Rough figures, taken from calculations and perturbed at random.

Approximate HSE06 | N in place of Ge or Si at the interface of Ge on Si(001) (1.69×10¹⁴ per cm²) (remark: another sort of site lies lower) | partitioning energy (bulk Ge minus bulk Si) | 0.50 eV
Property: partitioning energy (bulk In0.5Al0.5As minus bulk In0.5Ga0.5As); system: Cd_Al, Cd_Ga or Cd_In at the In0.5Al0.5As/In0.5Ga0.5As(001) interface (1.44·10¹⁴ at./cm²); approximate HSE06 value: about 0.1 eV.
The approximate r2SCAN value of the relative solute energy in bulk Si0.5Ge0.5 (solute in bulk Si taken as zero) for the Si0.5Ge0.5/Si(110) heterojunction with P on an interfacial Ge or Si site (1.19·10¹⁴ at./cm²) (remark: the alloy is an ordered stand-in) is 0.0 eV.
Estimated partitioning energy (bulk Ge minus bulk Si) for interstitial chlorine at the interface of germanium grown on (111)-oriented silicon (1.95·10¹⁴ at./cm²) (remark: another sort of site lies lower) (approximate r2SCAN): about -0.4 eV.
The approximate HSE06 number for the partitioning energy (bulk In0.25Ga0.75As minus bulk GaAs) of Fe substituting for Ga or In at the In0.25Ga0.75As/GaAs(001) interface (1.56·10¹⁴ at./cm²) is about -0.3 eV.
[approximate HSE06] The partition energy ΔE (in Ge − in Si0.25Ge0.75) for Pb_Ge or Pb_Si at the Ge/Si0.25Ge0.75(001) heterointerface (1.59·10¹⁴ at./cm²) (remark: the alloy is an ordered stand-in) is 0.00 eV.
The value we adopt for the approximate HSE06 partitioning energy (bulk Al0.25Ga0.75As minus bulk GaAs) of Cd substituting for Al or Ga at the Al0.25Ga0.75As/GaAs(001) interface (1.56·10¹⁴ at./cm²) is about 0.03 eV.
With approximate HSE06, the partitioning energy (bulk In0.25Ga0.75N minus bulk GaN) for substitutional Bi on the N site at the In0.25Ga0.75N/GaN(0001) interface (2.85·10¹⁴ at./cm²) is about -0.7 eV.
For interstitial chlorine at the interface of germanium grown on (111)-oriented silicon (1.95·10¹⁴ at./cm²) (remark: another sort of site lies lower), the approximate HSE06 partitioning energy (bulk Ge minus bulk Si) is about -0.20 eV.
If approximate HSE06 is used for Ge substituting for Ga or In at the In0.5Ga0.5P/GaAs(001) interface (1.56·10¹⁴ at./cm²), the resulting partitioning energy (bulk In0.5Ga0.5P minus bulk GaAs) is about 0.0 eV.
